Surrogate-model predictions

1. C(0001) (P6_3/mmc)/CdSe(111)A (F-43m): estimated r2SCAN+rVV10 (remark: this method failed a lab check: work of separation) work of separation 0.21 J m-2
2. CdSe(110) (F-43m)/Li2Se(110) (Fm-3m): estimated r2SCAN+rVV10 work of separation 0.98 J m-2
3. Pm-3m BaNbO3(100) on P4/mbm V3B2(110): estimated r2SCAN+rVV10 work of separation 3.16 J m-2
4. P42/mnm TaO2(100) on I41/amd Sn(110): estimated r2SCAN+rVV10 work of separation 0.44 J m-2
5. PdTe(0001) (P6_3/mmc)/Mo3Te4(01-12) (R-3): estimated r2SCAN+rVV10 work of separation 1.06 J m-2
6. Im-3m Cr(110) on Pm-3n W(100): estimated r2SCAN+rVV10 work of separation 4.99 J m-2
7. Fm-3m RbCl(100) on I4/mmm Ba2ZnN2(001): estimated r2SCAN+rVV10 work of separation 0.31 J m-2
8. MgO(100) (Fm-3m)/Rb2HgO2(001) (I4/mmm): estimated r2SCAN+rVV10 work of separation 0.37 J m-2
9. AuSn(10-11) (P6_3/mmc)/LaS(100) (Fm-3m): estimated r2SCAN+rVV10 work of separation 1.47 J m-2
10. IrGe4(10-11) (P3_121)/TaB(010) (Cmcm): estimated r2SCAN+rVV10 work of separation 4.01 J m-2
11. Zr3Te(100) (I-4)/Ir2P(110) (Fm-3m): estimated r2SCAN+rVV10 work of separation 4.18 J m-2
12. BaSnF6(11-20) (R-3)/Cd2GeAs4(100) (Pnma): estimated r2SCAN+rVV10 work of separation 0.34 J m-2
13. Pm-3m TiRu(100) on P-3m1 CaMg2Sb2(0001): estimated r2SCAN+rVV10 (remark: this method failed a lab check: work of separation) work of separation 2.29 J m-2
14. Ti3B4(001) (Immm)/La2O2Te(101) (I4/mmm): estimated r2SCAN+rVV10 (remark: this method failed a lab check: work of separation) work of separation 0.91 J m-2
15. MgPd(110) (Pm-3m)/AgLaOS(001) (P4/nmm): estimated r2SCAN+rVV10 (remark: this method failed a lab check: work of separation) work of separation 1.64 J m-2
16. Ce(111) on LiCl(110) (rock salt type): estimated r2SCAN+rVV10 (remark: this method failed a lab check: a work of adhesion's change between two substrates) work of separation 0.71 J m-2
17. Sn(100) on Ti-terminated CaTiO3(010) (orthorhombic perovskite type): estimated r2SCAN+rVV10 (remark: this method failed a lab check: a work of adhesion's change between two substrates) work of separation 0.56 J m-2
18. LaRu2(110) (Fd-3m)/CoPt(101) (P4/mmm): estimated r2SCAN+rVV10 work of separation 3.66 J m-2
19. TbTe(100) (Fm-3m)/Li2CeP2(0001) (P-3m1): estimated r2SCAN+rVV10 (remark: this method failed a lab check: work of separation) work of separation 0.54 J m-2
20. LuMg(100) (Pm-3m)/HfGe2(001) (Cmcm): estimated r2SCAN+rVV10 work of separation 2.8 J m-2
21. SrTl(111) (Pm-3m)/LaOCl(001) (P4/nmm): estimated r2SCAN+rVV10 (remark: this method failed a lab check: work of separation) work of separation 0.42 J m-2
22. P63/mmc BN(0001) on Pnnm In4Te3(010): estimated r2SCAN+rVV10 work of separation 0.19 J m-2
23. Ba2Nb5O9(001) (P4/mmm)/SrZn2P2(0001) (P-3m1): estimated r2SCAN+rVV10 (remark: this method failed a lab check: work of separation) work of separation 0.94 J m-2
24. P63/mmc Ti2AlN(0001) on I4/mcm Hf2Si(211): estimated r2SCAN+rVV10 work of separation 4.3 J m-2